Values estimated by a neural network for real and hypothetical materials (not calculations)

With ML-r²SCAN, we obtain for the Ni(P) alloy at 500 K a grain boundary segregation free energy of -1.1 eV.

Calculations on Sr in Mo at 600 K with ML-r²SCAN yield a grain boundary segregation free energy of -2.2 eV.

With ML-r²SCAN, we obtain for the Ru(Na) alloy at 850 K a grain boundary segregation free energy of -0.9 eV.

With ML-r²SCAN, we obtain for the Ag(Tc) alloy at 750 K a grain boundary segregation free energy of 0.0 eV.

With ML-r²SCAN, we obtain for the Al(Br) alloy at 800 K a grain boundary segregation free energy of -1.6 eV.

Calculations on the W(H) alloy at 550 K with ML-r²SCAN yield a grain boundary segregation free energy of -1.4 eV.

With ML-r²SCAN, we obtain for the Rh(Be) alloy at 600 K a grain boundary segregation free energy of -0.6 eV.

With ML-r²SCAN, we obtain for O in W at 550 K a grain boundary segregation free energy of -3.2 eV.

With ML-r²SCAN, we obtain for the Rh(Sr) alloy at 550 K a grain boundary segregation free energy of -1.8 eV.

Calculations on the Cu(Bi) alloy at 750 K with ML-r²SCAN yield a grain boundary segregation free energy of -1.0 eV.

Calculations on the Rh(B) alloy at 800 K with ML-r²SCAN yield a grain boundary segregation free energy of -1.1 eV.

Calculations on the Al(In) alloy at 400 K with ML-r²SCAN yield a grain boundary segregation free energy of -0.5 eV.

With ML-r²SCAN, we obtain for the Mo(Mn) alloy at 750 K a grain boundary segregation free energy of -0.4 eV.

With ML-r²SCAN, we obtain for the Pt(Zr) alloy at 700 K a grain boundary segregation free energy of -0.2 eV.

With ML-r²SCAN, we obtain for the Cu(O) alloy at 750 K a grain boundary segregation free energy of -0.8 eV.

With ML-r²SCAN, we obtain for Cd in Cu at 650 K a grain boundary segregation free energy of -0.5 eV.